## ZrK2GeS5 (space group P4/nmm)
ML-DFT (r2SCAN) results
sub-gap reflectivity R: 0.139

## Mg3P3N7 (space group P2/c)
ML-hybrid DFT (HSE06) results
sub-gap reflectivity R: 0.107

## barium niobium technetium oxide (BaNbTcO7) (space group P21)
ML-r2SCAN and HSE06 results
sub-gap reflectivity R: 0.092

## SnSr3TeS4 (space group Cmcm)
ML-r2SCAN and r2SCAN+rVV10 results
sub-gap reflectivity R: 0.145

## As7Te10 (space group R32)
ML-r2SCAN and r2SCAN+rVV10 results
sub-gap reflectivity R: 0.430

## LuGa2AgP4O15 (space group P2)
ML-DFT (r2SCAN) results
sub-gap reflectivity R: 0.0653

## Ca(OH)2 (space group Pnma)
ML-hybrid DFT (HSE06) results
sub-gap reflectivity R: 0.0547

## PbGaO4B (space group Pnma)
ML-r2SCAN and r2SCAN+rVV10 results
sub-gap reflectivity R: 0.114

## V2Cu(BaSO3)2(SO3)2 (space group P-1)
ML-r2SCAN and HSE06 results
sub-gap reflectivity R: 0.083

## Y3Nb2O8 (space group P21/c)
ML-r2SCAN+U and HSE06 results
sub-gap reflectivity R: 0.154

## scandium oxychloride (space group P4/nmm)
ML-DFT (r2SCAN) results
sub-gap reflectivity R: 0.109

## strontium silver tin sulfide (SrAg2SnS4) (space group C2/m)
ML-hybrid DFT (HSE06) results
sub-gap reflectivity R: 0.184